Crystal  Symmetry  Method  Shear modulus [GPa]
Pd₄AuGa  C2/m, no. 12  ML-r2SCAN  42.6
Cs2RaAm3Rh4O14  P-43m  ML-r2SCAN  54